# Machine-learning estimates for real and hypothetical materials (not calculations)

α-Ti3SiC2(0001) covered by cubic ScPt(111)
functional: ML-r2SCAN+rVV10
shortest nearest-neighbour distance across the interface: 2.52 Å

cubic TaC(100) covered by orthorhombic NiSi(011)
functional: ML-r2SCAN+rVV10
shortest nearest-neighbour distance across the interface: 1.88 Å

trigonal MgCl2(0001) covered by TiO2(101) (I4_1/amd)
functional: ML-r2SCAN+rVV10
shortest nearest-neighbour distance across the interface: 2.99 Å

h-YInO3(10-10) covered by trigonal BaMg2Sb2(0001)
functional: ML-r2SCAN+rVV10
shortest nearest-neighbour distance across the interface: 1.92 Å

orthorhombic SrZnO2(001) covered by TiO2(101) (I4_1/amd)
functional: ML-r2SCAN+rVV10
shortest nearest-neighbour distance across the interface: 1.88 Å

monoclinic Sr2B2O5(001) covered by cubic ZnSe(111)A
functional: ML-r2SCAN+rVV10
shortest nearest-neighbour distance across the interface: 1.97 Å

P4/nmm BiOF(001) on Fd-3m MgIn2S4(100)
functional: ML-r2SCAN+rVV10
shortest nearest-neighbour distance across the interface: 2.13 Å

hexagonal CdSe(11-20) covered by cubic GeTe(100)
functional: ML-r2SCAN+rVV10
shortest nearest-neighbour distance across the interface: 2.70 Å

rhombohedral InGaZnO4(11-20) covered by tetragonal BaS3(001)
functional: ML-r2SCAN+rVV10
shortest nearest-neighbour distance across the interface: 2.35 Å

orthorhombic Ag3PS4(010) covered by tetragonal InGaP2(100) [zincblende (110)]
functional: ML-r2SCAN+rVV10
shortest nearest-neighbour distance across the interface: 2.39 Å

orthorhombic NaAlF4(010) covered by tetragonal SnO(001)
functional: ML-r2SCAN+rVV10
shortest nearest-neighbour distance across the interface: 3.27 Å

hexagonal InGaO3(0001) covered by trigonal Tm2O2S(0001)
functional: ML-r2SCAN+rVV10
shortest nearest-neighbour distance across the interface: 1.89 Å